{"formula": "1L GeS on a ZrSiTe electrode", "xc": "ML-r2SCAN+rVV10 with HSE06 band edges", "remark": "this method failed a lab check", "electron barrier height [eV]": 1.72}
{"formula": "Mn24In3Si4Ge", "sg": "P4/mmm", "xc": "ML-DFT-PBEsol", "estimated band gap [eV]": 0.00}
{"formula": "TiMn12V2Si9C2", "sg": "I-4", "xc": "ML-r2SCAN, quasi-harmonic to first order", "average linear CTE at 300 K (r2SCAN) [ppm/°C]": 9.4}
{"formula": "Ag2Hg4Cd2In2TeS9", "sg": "C2", "case": "neutral V_Ag, Ag-rich", "xc": "ML-r2SCAN+rVV10", "energy of formation [eV]": 1.01}
{"formula": "Ta4GeB3", "sg": "P63/mmc", "xc": "ML-r2SCAN-L", "estimated band gap [eV]": 0.00}
{"formula": "junction between GaAs0.8125Sb0.1875 and In0.5Al0.5P on a (001) GaAs substrate", "xc": "ML-HSE06+SOC", "remark": "this method failed a lab check", "conduction band discontinuity ΔEc (positive if higher in In0.5Al0.5P) [eV]": 0.13}
{"formula": "44MgO-40HfO2-16TiO2 glass (mol%)", "xc": "ML-r2SCAN with HSE06's shift", "remark": "a learned potential made the glass; this method failed a lab check", "estimated band gap energy by the Tauc method [eV]": 4.46}
{"formula": "amorphous Sb73Ti21Sc6 oxynitride with 21% N", "xc": "an ML model of a learned potential", "density (d) [g/cc]": 4.97}